Machine-learning estimates, not calculations

Calculations on C on Si's site next to K on Si's site in alpha-quartz SiO2 (P3221) with surrogate HSE06 yield a binding energy (positive if they attract) (between neutral defects) of 2.16 eV. Calculations on Na on Ga's site next to a vacancy of Ga in β-Ga2O3 with ML-predicted HSE06 yield a binding energy (positive if they attract) (Na_Ga(-2) + v_Ga(-3) → Na_Ga–v_Ga(-5)) of -1.43 eV. Calculations on the Na interstitial as a nearest neighbour of a single Cr interstitial in diamond cubic Si (Fd-3m) with ML-HSE06 yield a binding energy for all-neutral constituents of 0.3 eV. With ML-HSE06, we obtain for the Si_Hf-Be_i complex in monoclinic HfO2 a charge-conserving binding energy for Si_Hf(-1) + Be_i(0) → Si_Hf–Be_i(-1) of 1.63 eV. Calculations on Ca on Ga's site next to interstitial Ni in wurtzite GaN (P63mc) with estimated HSE06 yield a fixed-charge binding energy for Ca_Ga(-1) + Ni_i(0) → Ca_Ga–Ni_i(-1) of 0.33 eV. With estimated HSE06, we obtain for Sc on Si's site next to interstitial Co in 4H-SiC a binding energy (positive if they attract) (Sc_Si(-1) + Co_i(0) → Sc_Si–Co_i(-1)) of 0.58 eV.